The (02-1) surface of BaTi3SnO9 in P-1 was studied in ML-r²SCAN, where its energy of occupied surface states above the valence band maximum equals 0.43 eV.